Calculated results with some random noise added

Q: What does approximate DFT-HSE06 give for interstitial H next to interstitial N in monoclinic HfO2 (P21/c) (remark: H_i–N_i can rearrange into a lower defect; N_i can rearrange into a lower defect)?
A: The pairing energy (H_{i}⁺ + N_{i}⁻ → (H_{i}-N_{i})⁰, energy released on pairing) is 0.79 eV.